CdC5ONH5Cl2 (space group C2/c) was studied in ML-HSE06, where its estimated energy band gap equals 4.30 eV. Within ML-r2SCAN, Sn6C5O (space group P4/mmm) is found to have an estimated energy band gap of 0.00 eV.